ML-r2SCAN, quasi-harmonic to first order predicts that Cr2Ge (space group Pnma) has a mean linear thermal expansion coefficient at 300 K from r2SCAN of 16.4 ppm/°C.

ML-r2SCAN+D4 predicts that SnTe2 (space group Fdd2) has a bulk modulus of 12.5 GPa.

ML-r2SCAN and r2SCAN+rVV10 gives GaH22K7N21O23 (space group Cmm2) a low-frequency dielectric constant of 5.81.

ML-r2SCAN+rVV10 with HSE06 band edges predicts that Pm-3m BaNbO3(100) on F-43m CdSe(110) (remark: this method failed a lab check) has a φBn of -0.28 eV.

ML-r2SCAN+rVV10 predicts that orthorhombic perovskite-type LaScO3 (010) with a Cu (001) overlayer (remark: this method failed a lab check) has a separation work of 1.37 J/m^2.

ML-r²SCAN gives GaP4ScY2 (space group P4/m) a rigidity modulus of 55 GPa.

ML-r²SCAN predicts that the (0001) surface of Mn6Co3Re4As9P2 (space group P6322) has a work function φ of 4.47 eV.

ML-r²SCAN predicts that Sc5Rh2In4 (space group Pbam) has an intraband plasma frequency of 2.97 eV.

ML-r2SCAN with HSE06 band edges gives Nb on Hf's site in Hf3GeO8 (space group I-42m) (in the growth that favours it most) (remark: further charges may be stable) a ΔHf (EF = E_VBM + Eg/2) of 0.68 eV.

ML-HSE gives amorphous Te10Ga11As79 (remark: a learned potential made the glass) a predicted band gap (tail states excluded) of 1.64 eV.

ML-r²SCAN gives SrMgSi2F12 (space group P-1) a predicted bandgap energy of 7.71 eV.

ML-r2SCAN with HSE06 band edges gives the PdSn3/CdS (0001) interface (remark: this method failed a lab check) a φBn of 0.26 eV.

ML-r²SCAN gives BLaTi3 (space group Pm-3m) an αV/3 at 300 K of 7.2 ppm/°C.

ML-r²SCAN predicts that the (010) surface of AuO6Ru2Y (space group Cm) has a work function φ of 4.86 eV.

ML-r²SCAN predicts that the (001) surface of ZrTiB4 (space group Immm) has a surface formation energy of 3.62 J/m^2.

ML-r2SCAN+rVV10 with HSE06 band edges gives 1L-HfSe2 supported on NbSe2 (remark: this method failed a lab check) a φBn of 0.88 eV.